Q: What does ML-r²SCAN+rVV10 with HSE06 band edges give for 1L-PdSe2/Cu3Au(111) (remark: this method failed a lab check)?
A: The n-type Schottky barrier height is 0.86 eV.

Task: estimate the ML-DFT (r2SCAN) result for ZrO2 (010) (Pbca) (from the bulk band edges).
Answer: valence band maximum below the vacuum level 7.86 eV

Q: What does ML-DFT (r2SCAN) give for the Ni host with O solute at T = 850 K?
A: The grain boundary segregation free energy is -1.27 eV.

Q: What does ML-r²SCAN+rVV10 give for Cu6H6ClN5 (P21)?
A: The effective hole mass is 2.72 m0.

Task: estimate the ML-r²SCAN+rVV10 result for monolayer Bi2Se3 on Ir(110).
Answer: unrelaxed work of adhesion 3.36 J m⁻²

Task: estimate the ML-r²SCAN+rVV10 result for non-crystalline GeTeSe (atomic ratio Ge:Te:Se = 33:37:30) (remark: a learned potential made the glass).
Answer: density (d) 4.90 g/cm^3

Task: estimate the ML-DFT (r2SCAN) result for Ni2Te3 (R-3c).
Answer: bulk modulus B 80 GPa

Q: What does ML-DFT (r2SCAN) give for Sr24Mg8Si4Ir8Pt5 (Cm)?
A: The intraband plasma frequency is 1.57 eV.

Task: estimate the ML-r²SCAN+rVV10 result for Y(0001) deposited on Al2O3(01−12) (corundum structure) (remark: this method failed a lab check).
Answer: W_sep 2.00 J m⁻²

Task: estimate the ML-r²SCAN+rVV10 result for 1L-GaSe/ZrC(100).
Answer: unrelaxed work of adhesion 0.48 J m⁻²

Q: What does ML-DFT (r2SCAN) give for VFeC (P-1)?
A: The E_form is -0.23 eV per atom.

Task: estimate the ML-DFT (r2SCAN) result for LaAsF6 (Fm-3m).
Answer: effective hole mass 1.47 m0

Task: estimate the ML-r²SCAN with HSE06's shift result for non-crystalline Hf–W–Nb–O (12.6 at.% Hf, 11.5 at.% W, 4.6 at.% Nb and 71.3 at.% O) (remark: a learned potential made the glass; this method failed a lab check).
Answer: predicted optical band gap (Tauc) 4.16 eV

Task: estimate the ML-r²SCAN with HSE06 band edges result for a Nb3In/ZnSe(001) stack (remark: this method failed a lab check).
Answer: n-type Schottky barrier height 1.12 eV

Q: What does ML-DFT (r2SCAN) give for Cu and Al on each other's sites in Mg2Mn18AlCu15 (Cmmm) (charge: 0)?
A: The energy cost of swapping two nearby atoms is -0.09 eV.

Q: What does ML-DFT (r2SCAN) give for a ScPd/6H-SiC(0001) stack?
A: The interfacial energy is 1.50 J m⁻².

Q: What does ML-DFT (r2SCAN) give for amorphous Ta59Si41 oxide (remark: a learned potential made the glass)?
A: The dielectric constant κ (static) is 10.3.

Task: estimate the ML-DFT (PBEsol) result for GdCuP2 (P4/nmm).
Answer: electrical resistivity at 300 K 20.0 μΩ-cm

Q: What does ML-r²SCAN+rVV10 give for Fm-3m Pd(100) on P6/mmm YGa2(0001) (remark: this method failed a lab check)?
A: The W_sep is 4.56 J m⁻².

Q: What does ML-DFT (r2SCAN) give for a-ZrTaMgP (atomic ratio Zr:Ta:Mg:P = 53:28:14:5) (remark: a learned potential made the glass)?
A: The density (d) is 8.21 g/cm^3.

Task: estimate the ML-r²SCANh result for MgNiS2 (P-4m2).
Answer: static dielectric constant ε0 8.0

Q: What does ML-DFT (r2SCAN) give for LaTi on amorphous HfO2 with 2 O/nm² between them (remark: a learned potential made the glass)?
A: The unrelaxed W_sep is 3.50 J m⁻².

Q: What does ML-r²SCAN with HSE06 band edges give for a N_O center in B2O3 (Cmc21) (remark: further charges may be stable)?
A: The (0/-) charge transition level above the VBM is 3.16 eV.

Q: What does ML-r²SCAN with hybrid band edges give for amorphous Nd0.6Ga0.4O0.91N0.39/GaAs (remark: a learned potential made the glass; this method failed a lab check; 4f levels left out)?
A: The conduction band offset (barrier for electrons) is 1.11 eV.